Machine-learning estimates, not calculations

Formula & Space group & System & Method & Remark & Result \\
\hline
HfO2 & Pca21 & Mo on Hf's site next to Sc on Hf's site & estimated HSE06 hybrid DFT & shallow levels aren't counted & ε(−/2−) − E$_{v}$ 4.69 eV \\
anatase TiO$_{2}$ & - & H$_{i}$–Cl$_{O}$ & ML-estimated HSE06 hybrid DFT & shallow levels aren't counted & ε(4+/2+) − E$_{v}$ 1.05 eV \\